Surrogate-model predictions

The Mg_Hf substitutional defect directly beside Ag occupying one Hf site in m-HfO2 was studied in estimated HSE06 (remark: shallow levels aren't counted), where its transition level above valence band (0/-1) equals 0.84 eV.